Output of a DFT surrogate for possibly hypothetical materials (not first-principles results).

[an ML model of the study of adsorption in HSE06+D4 (starting from r2SCAN's structures)] Sr2PtMo (R3m), (0001) surface: ΔE_F* (HSE06+D4) = -2.84 eV
[an ML model of the study of adsorption in HSE06 (starting from r2SCAN's structures)] B6CoFe6Nb6Zr (I-43m), (111) face: E_ads(H) from HSE06 = -1.13 eV
[ML-RPBE] GaLi6Na (P4/mmm), (100) face: ΔE_CO* (RPBE) = -0.84 eV
[an ML model of the study of adsorption in HSE06 (starting from r2SCAN's structures)] LiCd4CoF12 (P21212), (010) surface: ΔE_ads(CO) at the HSE06 level = -0.34 eV
[an ML model of the study of adsorption in HSE06+D4 (starting from r2SCAN's structures)] C5Hf5N4Ti4 (Fm-3m), (100) face: ΔE_H* (HSE06+D4) = -0.39 eV
[ML-r²SCAN] Zn2CoB2 (P4/mbm), (110) surface: r²SCAN adsorption energy of H2O = -0.49 eV
[an ML model of the study of adsorption in HSE06+D4 (starting from r2SCAN's structures)] CGaNbTi (P63mc), (10-16) face: E_ads of CO (HSE06+D4) = -2.52 eV
[an ML model of the study of adsorption in HSE06 (starting from r2SCAN's structures)] LaPd2Sn2 (I4/mmm), (110) face: ΔE_ads(H2O) at the HSE06 level = -0.66 eV
[ML-RPBE] La4Ni7Ag3Ir4 (P1), (021) surface: ΔE_OH* (RPBE) = -1.19 eV
[an ML model of the study of adsorption in HSE06+D4 (starting from r2SCAN's structures)] Ca2Gd2O5 (Pbam), (010) surface: ΔE_F* (HSE06+D4) = -0.40 eV
[ML-RPBE] GaSc (Pm-3m), (110) surface: E_ads(H) from RPBE = -0.47 eV
[an ML model of the study of adsorption in HSE06 (starting from r2SCAN+rVV10's structures)] RbLiTi4Al4Se16 (Cmmm), (101) surface: E_ads(O) from HSE06 = 0.71 eV
[ML-RPBE] MgRu2Ge2 (I4/mmm), (110) surface: E_ads(N) from RPBE = 0.08 eV
[ML-RPBE] PdPt5Zn6 (P2/m), (001) surface: ΔE_HCOO* (RPBE) = -0.82 eV
[ML-r²SCAN] C16H20N2O8 (P-1), (1-10) face: r²SCAN adsorption energy of H2O = -0.64 eV
[an ML model of the study of adsorption in HSE06+D4 (starting from r2SCAN+rVV10's structures)] NTaZr3 (Cmcm), (130) face: ΔE_S* (HSE06+D4) = -3.88 eV